Estimates, from a fitted model

Columns: ML-estimated bandgap [electron volts]; ML-estimated Debye temperature [kelvin]; ML-estimated Hill shear modulus [GPa]
NdGa0.95In0.05O3: 4.7 500 86
RbZn2Fe2.7Er0.3O7: 2.1 400 40.9
Mg0.97Sr0.03V2O6: 2.4 450 38.7
Sb0.1P0.9: 0.57 300 23.9
ordered MgTe0.5Se0.5: 3.5 220 14.4
Lu3FeO6: 2.9 400 73
Sn0.15Te0.41Pb0.85Se0.59: 0.13 180 25.1
Rb2AgBi(IBr2)2: 2.1 130 8.2
RbBa2Sb3O10: 3.3 410 60
Na2Ho2B2SO10: 5.9 450 39.9
Na2ZnPb2S6: 1.9 190 13.2
C4O9Cl2Ge: 5.7 260 9.8
MgPr2SiO6: 5.7 520 92
Ga1.7S3Sb0.3: 2.9 270 19.8
Ba3Lu2Ag6As3Se14: 1.5 180 18.4
LiCaEr3As4: 0.78 280 42.7